Machine-learning estimates, not calculations

When magnesium chloride (0001) [P$\bar{3}$m1] covered by titanium disilicide (001) [Fddd] is calculated with ML-estimated r2SCAN+rVV10 (remark: this method failed a lab check: work of separation), the work of separation is 0.3 J/m^2.
When zirconium nitride (100) [Fm$\bar{3}$m] covered by Pd$_{13}$Te$_{3}$ (100) [Fd$\bar{3}$m] is calculated with ML-estimated r2SCAN+rVV10, the work of separation is 2.94 J/m^2.
We ran ML-estimated r2SCAN+rVV10 on cadmium telluride (100) [F$\bar{4}$3m] covered by yttrium disilicide (10$\bar{1}$0) [P6/mmm] (remark: this method failed a lab check: work of separation) and found that its work of separation is 0.45 J/m^2.
When AlInP$_{2}$ (001) [P$\bar{4}$m2] [zincblende (100)] covered by carbon (100) [Fd$\bar{3}$m] is calculated with ML-estimated r2SCAN+rVV10, the work of separation is 2.89 J/m^2.
When LuPd (110) [Pm$\bar{3}$m] covered by PdHg (110) [P4/mmm] is calculated with ML-estimated r2SCAN+rVV10, the work of separation is 2.7 J/m^2.
When Ca$_{2}$AsI (10$\bar{1}$4) [R$\bar{3}$m] covered by TaNi$_{2}$ (112) [I4/mmm] is calculated with ML-estimated r2SCAN+rVV10 (remark: this method failed a lab check: work of separation), the work of separation is 1.95 J/m^2.
When Cmcm Pd3Te2(010) on Pnma SrNbO3(100) is calculated with ML-estimated r2SCAN+rVV10, the work of separation is 1.9 J/m^2.
When P-62m Pd2Ge(11-21) on C2/c Ta6S(001) is calculated with ML-estimated r2SCAN+rVV10, the work of separation is 4.34 J/m^2.
When MgB$_{9}$N (10$\bar{1}$1) [R$\bar{3}$m] covered by BaPdS$_{2}$ (010) [Cmcm] is calculated with ML-estimated r2SCAN+rVV10, the work of separation is 1.5 J/m^2.
We ran ML-estimated r2SCAN+rVV10 on P-31c Ti3O(0001) on P4/mbm Nb3B2(110) and found that its work of separation is 5.84 J/m^2.
We ran ML-estimated r2SCAN+rVV10 on tantalum dioxide (110) [P4$_{2}$/mnm] covered by ThIr$_{5}$ (10$\bar{1}$0) [P6/mmm] and found that its work of separation is 2.74 J/m^2.
When F-43m CdS(100) on F-43m CdSe(110) is calculated with ML-estimated r2SCAN+rVV10, the work of separation is 0.57 J/m^2.
We ran ML-estimated r2SCAN+rVV10 on Fm-3m Au(111) on Pmn21 Cu3PSe4(010) (remark: this method failed a lab check: work of separation) and found that its work of separation is 0.86 J/m^2.
We ran ML-estimated r2SCAN+rVV10 on 4H silicon carbide (10$\bar{1}$0) covered by magnesium silicon nitride (100) [Pna2$_{1}$] and found that its work of separation is 2.82 J/m^2.
We ran ML-estimated r2SCAN+rVV10 on neodymium oxychloride (001) [P4/nmm] covered by SRO (010) [Pnma] (remark: this method failed a lab check: work of separation) and found that its work of separation is 1.01 J/m^2.
When Im-3m W(111) on P4/mmm MnIr(110) is calculated with ML-estimated r2SCAN+rVV10, the work of separation is 5.02 J/m^2.
We ran ML-estimated r2SCAN+rVV10 on lead selenide (100) [Fm$\bar{3}$m] covered by FeNi (001) [P4/mmm] (remark: this method failed a lab check: work of separation) and found that its work of separation is 1.86 J/m^2.
We ran ML-estimated r2SCAN+rVV10 on barium orthoplumbate (001) [I4/mmm] covered by bismuth selenide (0001) [R$\bar{3}$m] and found that its work of separation is 0.34 J/m^2.
When silicon nitride (10$\bar{1}$0) [P6$_{3}$/m] covered by Ta$_{3}$S$_{2}$ (010) [Aem2] is calculated with ML-estimated r2SCAN+rVV10 (remark: this method failed a lab check: work of separation), the work of separation is 0.58 J/m^2.
We ran ML-estimated r2SCAN+rVV10 on I-42d ZnGeP2(101) on Cmcm Gd3NbO7(111) and found that its work of separation is 1.16 J/m^2.
When Im-3m Cr(110) on I4/mcm Ta2Si(211) is calculated with ML-estimated r2SCAN+rVV10, the work of separation is 4.3 J/m^2.
We ran ML-estimated r2SCAN+rVV10 on rutile-type osmium dioxide (110) covered by yttrium (0001) (remark: this method has passed no lab check, and failed one on pairs that react) and found that its work of separation is 5.15 J/m^2.
When Cu$_{3}$Al (100) [Pmmn] covered by antimony (01$\bar{1}$5) [R$\bar{3}$m] is calculated with ML-estimated r2SCAN+rVV10, the work of separation is 1.37 J/m^2.
We ran ML-estimated r2SCAN+rVV10 on ZnPdF$_{6}$ (01$\bar{1}$2) [R$\bar{3}$] covered by antimony (0001) [R$\bar{3}$m] (remark: this method failed a lab check: work of separation) and found that its work of separation is 0.87 J/m^2.
When calcium oxide (100) [Fm$\bar{3}$m] covered by cadmium diphosphide (100) [Pna2$_{1}$] is calculated with ML-estimated r2SCAN+rVV10, the work of separation is 0.56 J/m^2.
We ran ML-estimated r2SCAN+rVV10 on tantalum nitride (10$\bar{1}$0) [P$\bar{6}$m2] covered by LuRh$_{2}$ (110) [Fd$\bar{3}$m] and found that its work of separation is 2.86 J/m^2.
When P63/mmc Co(0001) on R-3m As(0001) is calculated with ML-estimated r2SCAN+rVV10, the work of separation is 1.56 J/m^2.
When Ca-terminated orthorhombic perovskite-type calcium titanate (010) covered by rhenium (0001) is calculated with ML-estimated r2SCAN+rVV10 (remark: this method failed a lab check: a work of adhesion's change between two substrates), the work of separation is 1.19 J/m^2.
When TmIn$_{3}$ (100) [Pm$\bar{3}$m] covered by ZrPtGe (001) [Pnma] is calculated with ML-estimated r2SCAN+rVV10, the work of separation is 2.84 J/m^2.
We ran ML-estimated r2SCAN+rVV10 on wurtzite-type beryllium oxide (11$\bar{2}$0) covered by copper (001) (remark: this method failed a lab check: a work of adhesion's change between two substrates) and found that its work of separation is 0.69 J/m^2.
We ran ML-estimated r2SCAN+rVV10 on MgRh$_{2}$O$_{4}$ (100) [Fd$\bar{3}$m] covered by titanium nitride (100) [Fm$\bar{3}$m] (remark: this method failed a lab check: work of separation) and found that its work of separation is 3.33 J/m^2.
We ran ML-estimated r2SCAN+rVV10 on HfRu (100) [Pm$\bar{3}$m] covered by lanthanum (0001) [P6$_{3}$/mmc] and found that its work of separation is 4.25 J/m^2.